These calculated values have been blurred a little, so none is exact

C-type Y$_2$O$_3$, Al-vacancy pair ($\mathrm{Al_{Y}}$–$\mathrm{V_{O}}$)
functional: approximate HSE06
binding energy (positive if they attract) (between neutral defects): 0.18 eV

fluorite CaF$_2$, O-H pair ($\mathrm{O_{F}}$–$\mathrm{H_{i}}$)
functional: approximate HSE06
binding energy (positive if they attract) (O_F(-1) + H_i(-1) → O_F–H_i(-2)): -0.36 eV

3C-SiC [F$\bar{4}$3m], Al-H pair ($\mathrm{Al_{Si}}$–$\mathrm{H_{i}}$)
functional: approximate HSE06
remark: Al_Si(0) may not be converged
binding energy (positive if they attract) (between neutral defects): 3.58 eV

zinc-blende GaAs [F-43m], S on As's site next to S on As's site
functional: approximate HSE06
remark: the host may rearrange around S_As–S_As(0)
binding energy (positive if they attract) (between neutral defects): 0.22 eV